Approximate values from a learned model (not first-principles results)

compound; space group; system; functional; result
Ba2Pd7V3Zn4; P63/mmc; (10-11) surface plane; ML-BEEF-vdW, on RPBE's structures; adsorption energy of H by BEEF-vdW -0.41 eV
Ge2Pd5Y; Immm; (110) surface plane; ML-RPBE; adsorption energy of H by RPBE -0.29 eV
Zn2Au4Se3; P4/mmm; (100) surface; an ML model of the study of adsorption in HSE06+D4 (starting from r2SCAN's structures); adsorption energy of H by HSE06+D4 0.14 eV
L12 AlPt3; -; (111) surface plane; ML-RPBE; adsorption energy of CO by RPBE -1.62 eV
Ba5Mg; P4/mmm; (110) surface; an ML model of the study of adsorption in HSE06 (starting from r2SCAN's structures); adsorption energy of S by HSE06 -3.05 eV
Cd4MgTe5; I-4m2; (1110) surface plane; an ML model of the study of adsorption in HSE06 (starting from r2SCAN+rVV10's structures); adsorption energy of CO by HSE06 -0.31 eV
Ga3LaPd2; P6/mmm; (11-28) surface plane; ML-RPBE; adsorption energy of CO by RPBE -0.72 eV
HfO2; Pbca; (211) surface plane; ML-r2SCAN; adsorption energy of S by r2SCAN 0.58 eV
MnP-type GeRh; -; (011) surface plane; an ML model of the study of adsorption in HSE06 (starting from r2SCAN's structures); adsorption energy of H by HSE06 -0.30 eV
CoCr3Sr; I4mm; (100) surface plane; ML-RPBE; adsorption energy of OH by RPBE -1.70 eV
LaNiSn; P3; (0001) surface plane; ML-r2SCAN; adsorption energy of N by r2SCAN -1.31 eV
AlCaO4Sm; I4mm; (100) surface plane; an ML model of the study of adsorption in HSE06+D4 (starting from r2SCAN's structures); adsorption energy of OH by HSE06+D4 0.81 eV
Dy2InNi2; Cmmm; (010) surface plane; ML-RPBE; adsorption energy of N by RPBE -0.72 eV
Gd2PtZn; R3m; (0001) surface plane; ML-RPBE; adsorption energy of CO by RPBE -1.27 eV
FeOsTe4; P2/m; (10-1) surface plane; ML-RPBE; adsorption energy of O by RPBE 1.20 eV
Zr2Nb3W4; C2/m; (31-2) surface; an ML model of the study of adsorption in HSE06+D4 (starting from r2SCAN's structures); adsorption energy of O by HSE06+D4 -2.91 eV